Estimated by a model fitted to DFT

With surrogate r2SCAN+rVV10, we obtain for Mo(111) on a V2AlC(0001) substrate a W_sep of 4.6 J m⁻².

Calculations on P4/mmm NbRu(101) on F-43m GaN(100) with surrogate r2SCAN+rVV10 (remark: this method failed a lab check: work of separation) yield a W_sep of 5 J m⁻².

Calculations on CoSi2(111) on a BaMg2P2(0001) substrate with surrogate r2SCAN+rVV10 (remark: this method failed a lab check: work of separation) yield a W_sep of 1.4 J m⁻².

Calculations on Fm-3m Ag(111) on P-3m1 SrZn2As2(10-11) with surrogate r2SCAN+rVV10 (remark: this method failed a lab check: work of separation) yield a W_sep of 1 J m⁻².

With surrogate r2SCAN+rVV10, we obtain for Ag2F(10-10) on a Sr3P4(100) substrate (remark: this method failed a lab check: work of separation) a W_sep of 2.1 J m⁻².

With surrogate r2SCAN+rVV10, we obtain for Pm-3m YZn(100) on F-43m InSb(110) (remark: this method failed a lab check: work of separation) a W_sep of 1.9 J m⁻².

With surrogate r2SCAN+rVV10, we obtain for Pd(111) on a ZnTe(111)A substrate (remark: this method failed a lab check: work of separation) a W_sep of 1.8 J m⁻².

With surrogate r2SCAN+rVV10, we obtain for PtGe(001) on a HfW2(100) substrate a W_sep of 4.4 J m⁻².

Calculations on Cd(10-10) on a TiSe2(0001) substrate with surrogate r2SCAN+rVV10 yield a W_sep of 0.7 J m⁻².

Calculations on a Sc(0001)/MoN(10−11) stack with surrogate r2SCAN+rVV10 (remark: this method has passed no lab check, and failed one on pairs that react) yield a W_sep of 4.1 J m⁻².

Calculations on Ta5N6(0001) on a LaRu2(111) substrate with surrogate r2SCAN+rVV10 yield a W_sep of 3.9 J m⁻².

With surrogate r2SCAN+rVV10, we obtain for Pm(0001) on a MgBr2(0001) substrate (remark: this method failed a lab check: work of separation) a W_sep of 0.7 J m⁻².